Estimates from a network trained on simulations for known or invented materials:

We ran ML-DFT (r2SCAN) on orthorhombic CaZn4Cu (Pmma, no. 51) and found that its bulk modulus is 71 GPa.